bismuth telluride monolayer contacted by Td-WTe2 was studied in ML-r2SCAN+rVV10 with HSE06 band edges (remark: this method failed a lab check), where its Schottky barrier to the conduction band equals -0.25 eV.
Within ML-r2SCAN+rVV10 with HSE06 band edges, monolayer Sb2Te3 on NiTe2 (remark: this method failed a lab check) is found to have a Schottky barrier to the conduction band of 0.04 eV.
monolayer MoSSe (S side down) on As(0001) was studied in ML-r2SCAN+rVV10 with HSE06 band edges (remark: this method failed a lab check), where its Schottky barrier to the conduction band equals 0.17 eV.
monolayer h-BN on Nb(100) was studied in ML-r2SCAN+rVV10 with HSE06 band edges (remark: this method failed a lab check), where its Schottky barrier to the conduction band equals 1.64 eV.
Within ML-r2SCAN+rVV10 with HSE06 band edges, germanium monosulfide monolayer contacted by rhodium (110) (remark: this method failed a lab check) is found to have a Schottky barrier to the conduction band of 0.98 eV.
Within ML-r2SCAN+rVV10 with HSE06 band edges, monolayer SnS on IrO2(110) (remark: this method failed a lab check) is found to have a Schottky barrier to the conduction band of 1.14 eV.
monolayer PtSe2 on Cu3Au(111) was studied in ML-r2SCAN+rVV10 with HSE06 band edges (remark: this method failed a lab check), where its Schottky barrier to the conduction band equals 0.87 eV.
Within ML-r2SCAN+rVV10 with HSE06 band edges, monolayer GaSe on TiS2 (remark: this method failed a lab check) is found to have a Schottky barrier to the conduction band of 2.39 eV.